Surrogate-model predictions

Crystal, Theory, Remark, Work of separation [J m-2]
P63/m LaBr3(10-10) on Fm-3m Li2S(111), surrogate r2SCAN+rVV10, -, 0.22
Rh(111)/Ac(111), surrogate r2SCAN+rVV10, -, 3.89
MnF2(110)/TbAsO4(100), surrogate r2SCAN+rVV10, -, 0.86
La(001) on SnO2(110) (rutile structure), surrogate r2SCAN+rVV10, this method failed a lab check: a work of adhesion's change between two substrates, 3.47
MnIr(101)/LaBr3(10-10), surrogate r2SCAN+rVV10, this method failed a lab check: work of separation, 0.65
WN(0001)/VH2(111), surrogate r2SCAN+rVV10, -, 5.44
Bi(01-15)/Si(111), surrogate r2SCAN+rVV10, this method failed a lab check: work of separation, 1.58
Tl(0001) bonded to scheelite-structured CaMoO4(112), surrogate r2SCAN+rVV10, this method failed a lab check: a work of adhesion's change between two substrates, 0.43